Values estimated by a neural network for real and hypothetical materials:

Calculations on SnS<sub>2</sub> monolayer supported on PdBi<sub>2</sub> with ML-r²SCAN+rVV10 with HSE06 band edges (remark: this method failed a lab check) yield an n-type barrier height of 0.17 eV.
With ML-r²SCAN+rVV10 with HSE06 band edges, we obtain for WS<sub>2</sub> monolayer supported on Ag(111) (remark: this method failed a lab check) an n-type barrier height of 0.42 eV.
Calculations on monolayer WSe2 on VSe2 with ML-r²SCAN+rVV10 with HSE06 band edges (remark: this method failed a lab check) yield an n-type barrier height of 1.56 eV.
Calculations on PbI<sub>2</sub> monolayer supported on Tl(10-10) with ML-r²SCAN+rVV10 with HSE06 band edges (remark: this method failed a lab check) yield an n-type barrier height of -0.39 eV.
Calculations on α-In<sub>2</sub>Se<sub>3</sub> monolayer (octahedral In down) supported on WSi<sub>2</sub>(110) with ML-r²SCAN+rVV10 with HSE06 band edges (remark: this method failed a lab check) yield an n-type barrier height of -0.48 eV.
Calculations on MoSSe monolayer (S side down) supported on TiN(100) with ML-r²SCAN+rVV10 with HSE06 band edges (remark: this method failed a lab check) yield an n-type barrier height of 0.14 eV.
Calculations on monolayer HfSe2 on Re(0001) with ML-r²SCAN+rVV10 with HSE06 band edges (remark: this method failed a lab check) yield an n-type barrier height of 0.21 eV.
With ML-r²SCAN+rVV10 with HSE06 band edges, we obtain for ZrSe<sub>2</sub> monolayer supported on TiSe<sub>2</sub> (remark: this method failed a lab check) an n-type barrier height of 0.54 eV.